A fitted model's guesses for real and hypothetical materials (not first-principles results):

Crystal	Symmetry	Method	States at Fermi level with spin-orbit coupling [per eV per atom]
La6MgMnNi4	P4/mbm, No. 127	ML-r²SCAN	0.78
Sn2Ge2Bi2Te7	P31m	ML-r2SCAN+rVV10	0.0597
Ir2Pd3Rh3	Pmmm, No. 47	ML-r²SCAN	1.33
Au6BaSi	R-3m, No. 166	ML-r²SCAN	0.295
Ni8Sb2Zn	C2/m	ML-r²SCAN	0.71
HfNbPtTi	P4mm, No. 99	ML-r²SCAN	0.80
AuInTe3Zr	Cmcm, No. 63	ML-r²SCAN	0.109
Ag2AlPd	I4/mmm, No. 139	ML-r²SCAN	0.304
CaPb2Pd	P4/mmm, No. 123	ML-r2SCAN+rVV10	0.405
Au3InSe4Sr2	P-4m2, No. 115	ML-r2SCAN+rVV10	0.182
Ag9F8	R-3m, No. 166	ML-r2SCAN+rVV10	0.172
MnNd3Sn5	P6_3/mcm, No. 193	ML-r2SCAN+rVV10	0.455
AuCuSiSrY	Cm, No. 8	ML-r²SCAN	0.441
Bi2CaTh	P-3m1, No. 164	ML-r²SCAN	0.183
Ti2NiPt	P-3m1	ML-r2SCAN+rVV10	0.75
ordered Ga0.5Al0.5Hf	I-42d, No. 122	ML-r2SCAN+rVV10	0.561
CuPdTiZr	I-4m2, No. 119	ML-r²SCAN	0.79
Au5Cu2Ta	I4/mmm, No. 139	ML-r²SCAN	0.412
Ir2LaSi	I4_1/amd, No. 141	ML-r²SCAN	0.322
InTaTi6	R-3m, No. 166	ML-r²SCAN	0.92
AuCuLa6Pt2	P2/m, No. 10	ML-r²SCAN	0.86
Bi4SSc5	Immm, No. 71	ML-r2SCAN+rVV10	0.334
CaGe2PtRh	P-31m, No. 162	ML-r²SCAN	0.389
AuLa2P4Se3	P-4m2, No. 115	ML-r²SCAN	0.238